These calculated values have been blurred a little, so none is exact.

The predicted E_mig for 3D diffusion for Sn_i diffusion in aluminium arsenide (AlAs) (+2 charge state), using approximate r²SCAN, is 1.3 eV.
This section concerns vacancy-mediated In diffusion on the Y sublattice in bixbyite yttrium(III) oxide (Ia-3, -3 charge state), whose E_mig for 3D diffusion in approximate r²SCAN is about 2.63 eV.
For Zr_i diffusion in rhombohedral lanthanum aluminum oxide (R-3c, +2 charge state, unpaired electrons: 2) (remark: In HSE06 the form with 0 unpaired electrons is 0.20 eV lower, and its own barrier is 2.22 eV), the E_mig for 3D diffusion at the approximate HSE06 level of theory is 1.92 eV.
Applied to P_i diffusion in ordered crystalline indium gallium zinc oxide (P2/m, +5 charge state) (remark: In r2SCAN a form with the displaced host atom further from the guest, or the host further rearranged, lies up to 0.3 eV below the lowest compact form), approximate r²SCAN gives the migration barrier E_m in the [0 1 0] direction as about 3.04 eV.
If you need the E_mig for 3D diffusion for Pt_i diffusion in fluorite-type calcium difluoride (Fm-3m, +2 charge state), approximate r²SCAN gives about 1.82 eV.
With approximate r²SCAN, the E_mig within the (0 0 1) plane for Ni_i diffusion in ordered zinc-blende InGaAs2 (P-4m2, +1 charge state, unpaired electrons: 1) (remark: The search reached its limit of time before it had tried every likely hop, so a lower path is likelier than usual) is about 0.1 eV.
Based on approximate r²SCAN, the E_mig for 3D diffusion for Pt_i diffusion in bixbyite scandium(III) oxide (Ia-3, +2 charge state) is estimated at about 1.00 eV.
For vacancy-mediated Pd diffusion on the Ta sublattice in rock-salt tantalum monocarbide (Fm-3m) (remark: The lowest form has the vacancy as far from the guest as the definition allows, so they may repel, and be kept together only by the definition), approximate r²SCAN gives the E_mig for 3D diffusion as about 3.95 eV.
For K migration by the interstitial mechanism in BN (F-43m, zinc-blende, charge +1), we find the approximate HSE06 E_mig for 3D diffusion to be about 1.69 eV.
[approximate HSE06] The E_mig for 3D diffusion for Hf_i diffusion in diamond-cubic carbon (Fd-3m, +1 charge state, unpaired electrons: 1) (remark: In r2SCAN a form with the displaced host atom further from the guest, or the host further rearranged, lies up to 1.2 eV below the lowest compact form) is 2.20 eV.
Next is K_i diffusion in orthorhombic yttrium trifluoride (Pnma, +1 charge state), where approximate r²SCAN puts the migration barrier E_m in the [0 1 0] direction at about 0.28 eV.
Checked the approximate HSE06 E_mig for 3D diffusion for vacancy-mediated P diffusion on the Te sublattice in zinc telluride (ZnTe) (+1 charge state) and got 2.0 eV.
The approximate r²SCAN value of the E_mig for 3D diffusion for Ti_i diffusion in rhombohedral lithium metatantalate (R3c, +4 charge state) is about 3.6 eV.
